Estimates, from a fitted model

For each compound: ML-estimated band gap [electron volts]; ML-estimated rigidity modulus [GPa]; ML-estimated thermal conductivity [W/(m K)]
BiSF = 1.7 22 1.26
Zn1.4Mn0.6TeMoO7 = 3.1 26 1.28
BSeBiO2 = 2.0 18 2.07
Bi4Ge2.71Si0.29O12 = 4.0 42 2.39
SrC2I4N4 = 3.4 7.7 1.52
RbSbS2O8 = 4.6 15 1.49
germanium monoxide = 2.0 33 6.4
Pt3SrS4 (Pm-3, cubic) = 0.8 35 3.56
K7H3Pb6S2O15 = 3.2 13 0.83
Pr0.8La0.2N = 1.2 67 2.37
CaNbPO2 = 1.1 60 3.54
AgGa2CuSe4 = 1.7 23 1.55
Cmcm TlI0.9Br0.1 = 2.6 8 0.318
Sn0.96Ge0.04Se = 0.9 18 1.24
Ho0.8V0.2S2 = 1.4 37 1.12
GdCs3Ti0.75Ge1.25O7 (P63/mmc, hexagonal) = 4.4 28 1.09